Estimated by a model fitted to DFT

{"compound": "α-quartz silica", "space_group": "P3221, no. 154", "system": "niobium-for-silicon substitution complexed with the copper interstitial", "method": "ML-estimated HSE06 hybrid DFT", "complex binding energy (neutral pair from neutral constituents, isolated defects minus complex) [eV]": 2.66}
{"compound": "zinc blende ZnS", "space_group": "F-43m, no. 216", "system": "sodium-for-zinc substitution complexed with the lithium interstitial", "method": "ML-HSE06 hybrid DFT", "complex binding energy (neutral pair from neutral constituents, isolated defects minus complex) [eV]": 4.01}
{"compound": "A-lanthanum oxide", "system": "nickel-for-lanthanum substitution complexed with a missing lanthanum atom", "method": "estimated HSE06 hybrid DFT", "complex binding energy (Ni(La)′ + V(La)′ ⇌ (Ni(La)–V(La))′′, isolated defects minus complex) [eV]": 0.49}
{"compound": "alpha-germanium", "system": "substitutional fluorine dopant complexed with a substitutional nitrogen dopant", "method": "ML-predicted HSE06 hybrid DFT", "complex binding energy (F(Ge)• + N(Ge)′ ⇌ (F(Ge)–N(Ge))×, isolated defects minus complex) [eV]": 2.49}
{"compound": "α-gallium nitride", "system": "fluorine-for-nitrogen substitution complexed with a selenium-for-nitrogen substitution", "method": "ML-estimated HSE06 hybrid DFT", "complex binding energy (F(N)× + Se(N)• ⇌ (F(N)–Se(N))•, isolated defects minus complex) [eV]": 0.71}
{"compound": "monoclinic zirconia", "space_group": "P21/c, no. 14", "system": "phosphorus-for-zirconium substitution complexed with a native oxygen interstitial", "method": "surrogate HSE06 hybrid DFT", "complex binding energy (P(Zr)′ + O(i)′′ ⇌ (P(Zr)–O(i))′′′, isolated defects minus complex) [eV]": 0.4}
{"compound": "ZB gallium arsenide", "system": "aluminum-for-gallium substitution complexed with a rhenium-for-gallium substitution", "method": "ML-estimated HSE06 hybrid DFT", "complex binding energy (Al(Ga)× + Re(Ga)× ⇌ (Al(Ga)–Re(Ga))×, isolated defects minus complex) [eV]": 0.05}
{"compound": "rutile tin dioxide", "space_group": "P42/mnm, no. 136", "system": "chlorine-for-oxygen substitution complexed with a missing tin atom", "method": "surrogate HSE06 hybrid DFT", "complex binding energy (Cl(O)• + V(Sn)× ⇌ (Cl(O)–V(Sn))•, isolated defects minus complex) [eV]": 2.48}
{"compound": "cubic indium oxide", "system": "boron-for-indium substitution complexed with a cadmium-for-indium substitution", "method": "ML-HSE06 hybrid DFT", "complex binding energy (B(In)× + Cd(In)× ⇌ (B(In)–Cd(In))×, isolated defects minus complex) [eV]": 0.61}
{"compound": "zinc blende indium phosphide", "space_group": "F-43m, no. 216", "system": "calcium-for-indium substitution complexed with a germanium-for-indium substitution", "method": "estimated HSE06 hybrid DFT", "complex binding energy (neutral pair from neutral constituents, isolated defects minus complex) [eV]": 1.72}
{"compound": "3C-silicon carbide", "space_group": "F-43m, no. 216", "system": "chlorine-for-carbon substitution complexed with a missing silicon atom", "method": "surrogate HSE06 hybrid DFT", "complex binding energy (Cl(C)••• + V(Si)′ ⇌ (Cl(C)–V(Si))••, isolated defects minus complex) [eV]": 4.39}
{"compound": "zinc blende gallium antimonide", "space_group": "F-43m, no. 216", "system": "iron-for-gallium substitution complexed with a missing gallium atom", "method": "surrogate HSE06 hybrid DFT", "complex binding energy (Fe(Ga)′ + V(Ga)′ + 2 h⁺ ⇌ (Fe(Ga)–V(Ga))×, isolated defects minus complex) [eV]": 0.25}
{"compound": "cubic boron nitride", "space_group": "F-43m, no. 216", "system": "tungsten-for-boron substitution complexed with the copper interstitial", "method": "surrogate HSE06 hybrid DFT", "complex binding energy (W(B)× + Cu(i)• ⇌ (W(B)–Cu(i))•, isolated defects minus complex) [eV]": 1.42}
{"compound": "ZnTe", "space_group": "F-43m", "system": "Li on Zn's site next to a vacancy of Te", "method": "ML-HSE06 hybrid DFT", "complex binding energy (Li(Zn)′ + V(Te)× ⇌ (Li(Zn)–V(Te))′, isolated defects minus complex) [eV]": 0.4}
{"compound": "β-gallium oxide", "system": "selenium-for-oxygen substitution complexed with a tin-for-gallium substitution", "method": "ML-predicted HSE06 hybrid DFT", "complex binding energy (Se(O)× + Sn(Ga)• ⇌ (Se(O)–Sn(Ga))•, isolated defects minus complex) [eV]": -0.17}
{"compound": "monoclinic HfO2", "space_group": "P21/c", "system": "S on O's site next to interstitial Fe", "method": "ML-HSE06 hybrid DFT", "complex binding energy (S(O)•••• + Fe(i)••• ⇌ (S(O)–Fe(i))•••••••, isolated defects minus complex) [eV]": -1.99}
{"compound": "diamond cubic Si", "space_group": "Fd-3m", "system": "As on Si's site next to interstitial Fe", "method": "ML-HSE06 hybrid DFT", "complex binding energy (As(Si)• + Fe(i)× + e⁻ ⇌ (As(Si)–Fe(i))×, isolated defects minus complex) [eV]": 0.09}
{"compound": "monoclinic HZO", "space_group": "Pc, no. 7", "system": "tantalum-for-hafnium substitution complexed with a titanium-for-hafnium substitution, an ordered alloy", "method": "surrogate HSE06 hybrid DFT", "complex binding energy (Ta(Hf)• + Ti(Hf)•• ⇌ (Ta(Hf)–Ti(Hf))•••, isolated defects minus complex) [eV]": -0.07}
{"compound": "wurtzite aluminum nitride", "system": "hafnium-for-aluminum substitution complexed with a tantalum-for-aluminum substitution", "method": "ML-estimated HSE06 hybrid DFT", "complex binding energy (neutral pair from neutral constituents, isolated defects minus complex) [eV]": 1.28}
{"compound": "alpha-SnO", "space_group": "P4/nmm", "system": "In on Sn's site next to Ti on Sn's site", "method": "ML-estimated HSE06 hybrid DFT", "complex binding energy (In(Sn)′ + Ti(Sn)× ⇌ (In(Sn)–Ti(Sn))′, isolated defects minus complex) [eV]": -0.01}
{"compound": "wurtzite BeO", "space_group": "P63mc", "system": "In on Be's site next to a vacancy of O", "method": "ML-HSE06 hybrid DFT", "complex binding energy (In(Be)• + V(O)× ⇌ (In(Be)–V(O))•, isolated defects minus complex) [eV]": 2.93}
{"compound": "beta-silicon nitride", "space_group": "P63/m, no. 176", "system": "germanium-for-silicon substitution complexed with a zinc-for-silicon substitution", "method": "ML-HSE06 hybrid DFT", "complex binding energy (Ge(Si)× + Zn(Si)′ ⇌ (Ge(Si)–Zn(Si))′, isolated defects minus complex) [eV]": 0.02}
{"compound": "bixbyite scandium oxide", "system": "yttrium-for-scandium substitution complexed with a zinc-for-scandium substitution", "method": "ML-estimated HSE06 hybrid DFT", "complex binding energy (Y(Sc)× + Zn(Sc)′′′ ⇌ (Y(Sc)–Zn(Sc))′′′, isolated defects minus complex) [eV]": 0.27}
{"compound": "zinc blende SiGe", "system": "silver-for-germanium substitution complexed with a zinc-for-germanium substitution, an ordered alloy", "method": "surrogate HSE06 hybrid DFT", "complex binding energy (Ag(Ge)• + Zn(Ge)′′ + h⁺ ⇌ (Ag(Ge)–Zn(Ge))×, isolated defects minus complex) [eV]": 0.84}